Surrogate-model predictions

formula & space group & case & method & remark & result \\
\hline
HfO2 & Pca21 & Al on the Hf site paired with a F_i interstitial & ML-predicted HSE06 & shallow levels aren't counted & 0/-2 thermodynamic level (from VBM) 1.79 eV \\
diamond-cubic Ge & - & substitutional Sn on the Ge site immediately neighbouring the Na_i defect & ML-estimated HSE06 & - & charge-conserving binding energy for Sn_Ge(0) + Na_i(+1) → Sn_Ge–Na_i(+1) 0.04 eV \\
wurtzite GaN & - & complex of nickel replacing a gallium atom and phosphorus replacing a nitrogen atom & ML-predicted HSE06 & shallow levels aren't counted & ε(+2/+1) above the valence band maximum 0.11 eV \\
zinc-blende GaAs & F-43m & substitutional Nb on the Ga sublattice next to a H_i interstitial & ML-HSE06 & shallow levels aren't counted & location of ε(0/-1) above the valence band edge 1.11 eV \\
diamond & - & nearest-neighbor pair of a N atom at an interstitial site and Al substituting for C & ML-HSE06 & - & charge-conserving binding energy for Al_C(0) + N_i(+1) → Al_C–N_i(+1) 2.42 eV \\
quartz-type GeO2 & - & F on O's site next to interstitial Cl & ML-estimated HSE06 & - & reaction energy gain for F_O(+1) + Cl_i(-1) → F_O–Cl_i(0) 2.63 eV \\
β-Si3N4 & - & S_N–V_N pair with charge 0 & estimated r2SCAN & - & kinetic barrier to long-range diffusion 5.3 eV \\
silicon & - & I_Si + V_Si complex carrying total charge 0 & ML-estimated r2SCAN & - & activation energy for migration 1.97 eV \\